Estimates, from a fitted model

# ML-estimated Debye temperature [K]; ML-estimated formation enthalpy [eV/atom]; ML-estimated bulk modulus [GPa]
GaOs: 338 -0.13 250
Sb3F: 196 -0.66 41
CsHf0.4C0.6SN: 152 -1.01 22
Gd0.1Er0.9VO4: 416 -3.19 140
Mn3Ni2P: 424 -0.39 140
ErSi2B2: 514 -0.52 140
BaAg2Ge0.95Si0.05Se4: 171 -0.81 39
TaTi: 188 -0.02 140